Machine-learning estimates, not calculations

ScPt (110) [Pm-3m] on AlF3 (01-12) [R-3c] was studied in ML-predicted r2SCAN+rVV10 (remark: this method failed a lab check: work of separation), where its work of separation (WoS) equals 0.84 J/m².

Within ML-predicted r2SCAN+rVV10, NbIr (110) [P4/mmm] on TiN (100) [Fm-3m] is found to have a work of separation (WoS) of 2.96 J/m².

TiW (110) [Fd-3m] [bcc (110)] on CuAl (11-2) [C2/m] was studied in ML-predicted r2SCAN+rVV10, where its work of separation (WoS) equals 3.89 J/m².

Cmcm InI(111) on R-3m KPrTe2(10-14) was studied in ML-predicted r2SCAN+rVV10, where its work of separation (WoS) equals 0.36 J/m².

Within ML-predicted r2SCAN+rVV10, P-3m1 Co2AlSi2(0001) on P-3m1 Sb2Te(0001) is found to have a work of separation (WoS) of 0.69 J/m².

Within ML-predicted r2SCAN+rVV10, CsAu (110) [Pm-3m] on LaYO3 (100) [Pnma] is found to have a work of separation (WoS) of 0.77 J/m².

Within ML-predicted r2SCAN+rVV10, Pd2Ge (10-10) [P-62m] on TiSi2 (010) [Fddd] is found to have a work of separation (WoS) of 3.04 J/m².

Within ML-predicted r2SCAN+rVV10, I4/mcm W2B(101) on I41/amd TiO2(101) (remark: this method failed a lab check: work of separation) is found to have a work of separation (WoS) of 2.28 J/m².